compound & symmetry & theory & result \\
\hline
chalcopyrite BeGeN$_{2}$ & - & ML-r2SCAN & direction-averaged coefficient of linear thermal expansion (CLTE) at 300 K 3.9 ×10⁻⁶ K⁻¹ \\
Ga$_{2}$Au$_{5}$ & P6$_{3}$/mmc & ML-r2SCAN & direction-averaged coefficient of linear thermal expansion (CLTE) at 300 K 18.6 ×10⁻⁶ K⁻¹ \\
DyHfN$_{2}$ & Pnma & ML-r2SCAN, quasi-harmonic to first order & α$_{V}$/3 at 300 K (r2SCAN) 6.7 ×10⁻⁶ K⁻¹ \\
Ga4TiO8 & C2/m & ML-r2SCAN & direction-averaged coefficient of linear thermal expansion (CLTE) at 300 K 5.7 ×10⁻⁶ K⁻¹ \\